Q: What does ML-r2SCAN give for tetragonal intermetallic BaCa<sub>31</sub>Al<sub>7</sub>Au<sub>23</sub> [P4mm, No. 99]?
A: The predicted E<sub>g</sub> is 0.00 eV.

Q: What does ML-r²SCAN+D3 give for amorphous Ge35Se65 (remark: a learned potential made the glass)?
A: The formation energy per atom is -0.18 eV per atom.

Task: estimate the ML-r2SCAN result for rhombohedral B<sub>2</sub>BeC<sub>2</sub>FeInSi<sub>3</sub> [R3m, No. 160].
Answer: shear elastic modulus 102 GPa

Task: estimate the ML-r²SCAN+rVV10 with HSE06 band edges result for Pm-3n V3Ge(111) on Fd-3m Ge(100) (remark: this method failed a lab check).
Answer: Schottky barrier to the conduction band 0.63 eV

Task: estimate the ML-PBEsol result for rhombohedral BMg<sub>2</sub>N [R3m, No. 160].
Answer: room-temperature resistivity 13.4 uOhm cm

Task: estimate the ML-r²SCAN+rVV10 result for triclinic ZnCl<sub>2</sub>·3H<sub>2</sub>O [P-1, No. 2].
Answer: predicted E<sub>g</sub> 5.03 eV

Task: estimate the ML model of a dielectric-dependent hybrid + spin-orbit coupling result for the interface of β-Al<sub>0.75</sub>In<sub>0.5</sub>Ga<sub>0.75</sub>O<sub>3</sub> with β-AlGaO<sub>3</sub>, strained to β-Ga<sub>2</sub>O<sub>3</sub> (010) (remark: this method failed a lab check).
Answer: VBM of β-Al<sub>0.75</sub>In<sub>0.5</sub>Ga<sub>0.75</sub>O<sub>3</sub> relative to β-AlGaO<sub>3</sub> 0.05 eV

Task: estimate the ML-HSE06 result for triclinic Bi<sub>12</sub>GeMg<sub>2</sub>O<sub>39</sub>Sc<sub>10</sub>Zr [P-1, No. 2].
Answer: predicted E<sub>g</sub> 3.98 eV